compound & symmetry & case & theory & remark & result \\
\hline
PbAc$_2$S$_4$ & I$\bar{4}$2d & neutral S vacancy, S-rich regime & ML-r2SCAN+rVV10 & - & formation energy E$_f$ 3.9 eV \\
W$_3$Te$_4$S$_2$ & P3m1 & - & ML-HSE06 & - & estimated energy band gap 0.1 eV \\
BiSbO$_3$ & Pnma & - & ML-r²SCAN & - & α$_V$/3 at room temperature 13 ×10⁻⁶ K⁻¹ \\
TlBiS$_2$(10$\bar{1}$4) on a CaMg$_2$N$_2$(0001) substrate & - & - & ML-r2SCAN+rVV10 & this method failed a lab check & work of separation 0.8 J m-2 \\
β-Al1.25Ga0.75O3/β-Al1.5Ga0.5O3 on β-Al1.25In0.25Ga0.5O3(−201) & - & - & an ML model of a dielectric-dependent hybrid + spin-orbit coupling & this method failed a lab check & VBM of the first layer relative to the second layer 0.1 eV \\
amorphous Si$_{0.54}$B$_{0.28}$Al$_{0.18}$O$_{0.867}$N$_{0.602}$ & - & - & ML-r2SCAN+rVV10 & a learned potential made the glass & density ρ 2.5 g/cm3 \\
R-3m RbLuO2(10-14) on Pnma LaGaO3(001), fit 2 & - & - & ML-r2SCAN+rVV10 with HSE06 band edges & - & VBM of the film relative to the substrate 0.9 eV \\
1L-GeS contacted by 1T-TaS$_2$ & - & - & ML-r2SCAN+rVV10 & - & unrelaxed work of adhesion 0.3 J m-2 \\
Cl$_3$BeAl$_4$Si$_4$N$_9$ & Cmcm & - & ML-r²SCAN & - & r2SCAN high-frequency relative permittivity 3.5 \\
amorphous Si$_{69}$Se$_{31}$ & - & - & ML-r2SCAN+rVV10 & a learned potential made the glass & elastic modulus 56 GPa \\
AgY$_2$F$_8$ & I222 & - & ML-r²SCAN & - & hole effective mass 11 m_e \\
a-ZrO$_2$/BaCr interface, interfacial oxygen 4.5 nm⁻² & - & - & ML-r²SCAN & a learned potential made the glass & unrelaxed W$_{sep}$ 2.9 J m-2 \\
LaPd$_3$(100) deposited on cubic ZnS(100), fit 2 & - & - & ML-r2SCAN+rVV10 with HSE06 band edges & this method failed a lab check & n-type SBH 1.7 eV \\
CsRb2In3O6 & Cm & - & ML-HSE06, on the structure from r2SCAN+U & - & electronic contribution to the relative permittivity at the HSE06 level 3.4 \\
K$_9$Ni$_2$C$_3$BrO$_{12}$ & P2$_1$/c & - & ML-r2SCAN+U+rVV10 & - & hole effective mass 23 m_e \\
AgGaSe$_2$(103) grown on SrMg$_2$As$_2$(0001), fit 2 & - & - & ML-r2SCAN+rVV10 with HSE06 band edges & - & VBM of the film relative to the substrate -0.4 eV \\
Ba$_2$In$_3$PaTe$_6$ & C2/m & interstitial In & ML-r2SCAN+rVV10 with HSE06 band edges & further charges may be stable & E(0/−) - E$_{VBM}$ 0.9 eV \\
HfAl3 & Pm-3m & - & ML-r²SCAN & without LO-TO splitting & highest-frequency Γ mode without LO–TO splitting 327 1/cm \\
C$_8$H$_{15}$Cl$_3$N$_2$O$_4$ & P2$_1$ & - & ML-HSE06 & - & estimated energy band gap 5.7 eV \\
Nd$_2$Ta$_2$O$_7$Cl$_2$ & C2/m & - & ML-r²SCAN & - & high-frequency dielectric constant 4.5 \\
BaZrO$_3$(100) on a cubic ZnS(100) substrate & - & - & ML-r2SCAN+rVV10 & this method failed a lab check & work of separation 1.3 J m-2 \\
SrAcAgTe$_3$ & Pnma & - & ML-G0W0 with spin-orbit coupling & - & estimated energy band gap 2.0 eV \\
MgMnTi$_2$O$_6$ & R3 & (0001) face & ML-r2SCAN+U & - & E$_{surf}$ 1.1 J m-2 \\
La$_6$Mg$_3$Ge$_3$Bi$_4$O$_{24}$ & R$\bar{3}$ & - & ML-r²SCAN & - & CBM effective mass 1.3 m_e \\
ErTaRh$_4$ & Fmmm & - & ML-r2SCAN, quasi-harmonic to first order & - & direction-averaged linear expansion coefficient α$_L$(300 K) computed with the r2SCAN functional 8 ×10⁻⁶ K⁻¹ \\
HgAl$_4$P$_4$S & R3m & (11$\bar{2}$0) face, from the bulk band edges & ML-r2SCAN+rVV10 & - & valence band maximum below the vacuum level 5.8 eV \\
RbGe$_3$NbO$_9$ & P$\bar{6}$c2 & - & ML-r²SCAN & - & ε(0) 10 \\
LaIn$_2$Ga$_2$NiAu$_4$ & P4/nmm & - & ML-r²SCAN & - & estimated energy band gap 0.0 eV \\
Ag4USe5 & I4/m & (100) surface & ML-r2SCAN+rVV10 & - & E$_{vac}$ − E$_F$ 5.3 eV \\
CdAl$_2$GeN$_4$ & Pmn2$_1$ & carriers: holes & ML-HSE06 with spin-orbit coupling where it matters, averaged at 300 K, over all directions & - & direction-averaged hole mass from HSE06 1.4 m_e \\
K3AsO3S & R3c & - & ML-r²SCAN & - & B$_0$ 26 GPa \\
1L-BiOBr contacted by CoSi$_2$(110) & - & - & ML-r2SCAN+rVV10 with HSE06 band edges & this method failed a lab check & n-type SBH -0.2 eV \\